Task: estimate the ML-r2SCANh result for α-zirconium tungstate (remark: without LO-TO splitting).
Answer: highest-frequency Γ mode without LO–TO splitting 1071 cm-1

Task: estimate the ML-r2SCAN+U result for CoAlW2O8 in P-1 (remark: without LO-TO splitting).
Answer: highest-frequency Γ mode without LO–TO splitting 893 cm-1

Q: What does ML-r²SCAN give for Sr2PF in Cmcm (remark: without LO-TO splitting)?
A: The highest-frequency Γ mode without LO–TO splitting is 312 cm-1.

Q: What does ML-r²SCAN give for tetragonal Gd$_2$O$_4$Pd in I-42d (remark: without LO-TO splitting)?
A: The highest-frequency Γ mode without LO–TO splitting is 593 cm-1.

Task: estimate the ML-r2SCAN+rVV10 result for tetragonal In$_6$S$_6$Te$_4$Zn in I-4 (remark: without LO-TO splitting).
Answer: highest-frequency Γ mode without LO–TO splitting 322 cm-1

Q: What does ML-r2SCAN+rVV10 give for orthorhombic Bi$_2$Cs$_2$ in Immm (remark: without LO-TO splitting)?
A: The highest-frequency Γ mode without LO–TO splitting is 118 cm-1.

Task: estimate the ML-r²SCAN result for orthorhombic Cu$_2$In$_2$S$_5$Zn in Imm2 (remark: without LO-TO splitting).
Answer: highest-frequency Γ mode without LO–TO splitting 350 cm-1

Q: What does ML-r²SCAN give for Bi(SO4)Cl in C2/m (remark: without LO-TO splitting)?
A: The highest-frequency Γ mode without LO–TO splitting is 1191 cm-1.

Task: estimate the ML-r²SCAN result for rhombohedral C$_3$NSc$_8$ in R-3m (remark: without LO-TO splitting).
Answer: highest-frequency Γ mode without LO–TO splitting 545 cm-1

Q: What does ML-r2SCAN+rVV10 give for triclinic MgC$_5$H$_3$O$_2$N$_4$·2H$_2$O in P1 (remark: without LO-TO splitting)?
A: The highest-frequency Γ mode without LO–TO splitting is 3547 cm-1.

Task: estimate the ML-r2SCAN+rVV10 result for triclinic I$_4$Sr in P-1 (remark: without LO-TO splitting).
Answer: highest-frequency Γ mode without LO–TO splitting 157 cm-1

Q: What does ML-r2SCAN+rVV10 give for orthorhombic HfLiMnSe$_4$ in Imma (remark: without LO-TO splitting)?
A: The highest-frequency Γ mode without LO–TO splitting is 314 cm-1.

Task: estimate the ML-r²SCAN result for hexagonal AlB$_9$Er$_4$Mo$_3$Si$_3$ in P-62m (remark: without LO-TO splitting).
Answer: highest-frequency Γ mode without LO–TO splitting 863 cm-1

Task: estimate the ML-r²SCAN result for orthorhombic Bi$_2$O$_7$Sr$_2$ in Imma (remark: without LO-TO splitting).
Answer: highest-frequency Γ mode without LO–TO splitting 675 cm-1

Task: estimate the ML-r²SCAN result for orthorhombic Ga$_2$In$_6$La$_3$N$_{12}$Sc in Pbcn (remark: without LO-TO splitting).
Answer: highest-frequency Γ mode without LO–TO splitting 698 cm-1

Q: What does ML-PBEsol+U give for rhombohedral Co$_2$MnMo$_3$Ni$_6$O$_{18}$ in R3 (remark: without LO-TO splitting)?
A: The highest-frequency Γ mode without LO–TO splitting is 778 cm-1.